Compound  Symmetry  Case  Method  Remark  Result
Ba8V7PoF48  C2/m  -  ML-HSE  -  predicted bandgap 2.9 eV
AgPb2Zn2GaW2O12  P-3  -  ML-r2SCAN+U and HSE06  -  static relative permittivity 29
YAs/GaAs(001) Schottky junction  -  -  ML-r²SCAN  -  specific interface energy γi 0.8 J m⁻²
In0.25Al0.0625Ga0.6875Sb/InAs on a (001) GaSb substrate  -  -  ML-HSE06 + spin-orbit coupling  this method failed a lab check  conduction band offset Ec(InAs) − Ec(In0.25Al0.0625Ga0.6875Sb) -0.9 eV
Sr3WO6  P21/c  point defect H_i  ML-DD-RSH-CAM  further charges may be stable  (+/0) CTL above the VBM 4.7 eV
YMn4Ge8  I4/mmm  (101) surface  ML-r²SCAN  -  surface energy per unit area 0.8 J m⁻²
Pt3Tl2Se2  R-3m  (0001) surface  ML-r²SCAN  -  adsorption energy of OH calculated with the r²SCAN functional 0.7 eV
SrMgCdCl6  P-31c  -  ML-HSE  -  ε_inf 2.8
Fm-3m CsF(100) on I-4 Cu2ZnSnS4(100)  -  -  ML-r2SCAN+rVV10 with HSE06 band edges  -  valence band offset Ev(CsF) − Ev(Cu2ZnSnS4) -0.6 eV
Cu2CdGeS4  Pmn21  Sb on Ge's site  ML-r2SCAN with HSE06 band edges  further charges may be stable  (0/-) CTL above the VBM 1.2 eV
film of FeRh(100) on SnO2(100), lattice match 2  -  -  ML-r2SCAN+rVV10  this method failed a lab check  work of separation 2.5 J m⁻²
Au(111) on a PbSe(100) substrate  -  -  ML-r2SCAN+rVV10 with HSE06 band edges  this method failed a lab check  electron injection barrier 0.0 eV
K2Ag2Cu6Mg2As4S13  I222  (103) slab  ML-r²SCAN  -  ionization potential 4.8 eV
YMgIn2  R-3m  -  ML-r²SCAN  -  plasma frequency ωp 4.5 eV
ZnO/Al0.875Ga0.125N on a (0001) ZnO substrate  -  -  ML-HSE06 + spin-orbit coupling  this method failed a lab check  conduction band offset Ec(Al0.875Ga0.125N) − Ec(ZnO) 1.4 eV
LiNbN2  I-42d  (110) slab, from the bulk band edges  ML-HSE  -  ionization potential 5.4 eV
Ag(111) contact to α-In2Se3 monolayer (tetrahedral In down)  -  -  ML-r2SCAN+rVV10 with HSE06 band edges  this method failed a lab check  electron injection barrier 0.2 eV
film of PbSe(100) on MgO2H2(0001)  -  -  ML-r2SCAN+rVV10  this method failed a lab check  work of separation 0.3 J m⁻²
C2/c SrAl4O7(110) on R-3m Ba2NF(10-14)  -  -  ML-r2SCAN+rVV10 with HSE06 band edges  -  valence band offset Ev(SrAl4O7) − Ev(Ba2NF) -3.0 eV
K2PdI2Br4  I4/mmm  -  ML-HSE  -  ε_inf 7.6
La3Ni2Cu3  Ima2  -  ML-HSE  -  predicted bandgap 0.0 eV
In  I4/mmm  selenium dissolved at low concentration  ML-r²SCAN  -  enthalpy of dissolution of the solute from its elemental form -0.1 eV
GaN/a-Hf0.8Y0.2O1.38N0.35 interface  -  -  ML-r2SCAN with hybrid band edges  a learned potential made the glass; this method failed a lab check  electron barrier height 1.3 eV
GeV3O8  P321  -  ML-PBEsol+U  -  ε_inf 7.5